Within ML-r²SCAN with HSE06's shift, glassy B0.4Al0.32Ti0.28O1.64 (remark: a learned potential made the glass; this method failed a lab check) is found to have an estimated Tauc gap of 4.32 eV.
Within ML-r²SCAN with HSE06's shift, glassy Al0.66B0.26P0.08O1.58 (remark: a learned potential made the glass; this method failed a lab check) is found to have an estimated Tauc gap of 6.39 eV.
amorphous Si75Zr20Al5 oxide was studied in ML-r²SCAN with HSE06's shift (remark: a learned potential made the glass; this method failed a lab check), where its estimated Tauc gap equals 5.97 eV.
glassy Ge6Se56Sn5Te33 was studied in ML-r²SCAN with HSE06's shift (remark: a learned potential made the glass; this method failed a lab check), where its estimated Tauc gap equals 0.91 eV.
amorphous Ga14Se86 was studied in ML-r²SCAN with HSE06's shift (remark: a learned potential made the glass; this method failed a lab check), where its estimated Tauc gap equals 1.33 eV.
glassy Zr0.62B0.23Y0.15O1.81 was studied in ML-r²SCAN with HSE06's shift (remark: a learned potential made the glass; this method failed a lab check), where its estimated Tauc gap equals 5.25 eV.
Within ML-r²SCAN with HSE06's shift, glassy As38Ga23Se39 (remark: a learned potential made the glass; this method failed a lab check) is found to have an estimated Tauc gap of 1.29 eV.
glassy Sb18Se62Zr20 was studied in ML-r²SCAN with HSE06's shift (remark: a learned potential made the glass; this method failed a lab check), where its estimated Tauc gap equals 1.56 eV.
glassy Ta0.7Al0.25B0.05OxNy (N/(N+O) = 0.42) was studied in ML-r²SCAN with HSE06's shift (remark: a learned potential made the glass; this method failed a lab check), where its estimated Tauc gap equals 3.40 eV.
amorphous Ge34Sb27P26Se13 was studied in ML-r²SCAN with HSE06's shift (remark: a learned potential made the glass; this method failed a lab check), where its estimated Tauc gap equals 0.32 eV.
Within ML-r²SCAN with HSE06's shift, glassy Al0.6Bi0.35Si0.05O1.525 (remark: a learned potential made the glass; this method failed a lab check) is found to have an estimated Tauc gap of 3.91 eV.
amorphous Si63La29Zr8 oxynitride with 20% N was studied in ML-r²SCAN with HSE06's shift (remark: a learned potential made the glass; this method failed a lab check), where its estimated Tauc gap equals 4.68 eV.